{"compound": "Ag3Mg3Sn", "space_group": "#176", "method": "ML-DFT (r2SCAN)", "predicted band gap [eV]": 0.00}
{"compound": "Bi16Sb2Zn3Zr13", "space_group": "#25", "method": "ML-r2SCAN+rVV10", "predicted band gap [eV]": 0.00}
{"compound": "Bi2Ge2Sn5Te10", "space_group": "#160", "method": "ML-r2SCAN+rVV10", "predicted band gap [eV]": 0.07}
{"compound": "Al8Mo2Sn", "space_group": "#12", "method": "ML-DFT (r2SCAN)", "predicted band gap [eV]": 0.00}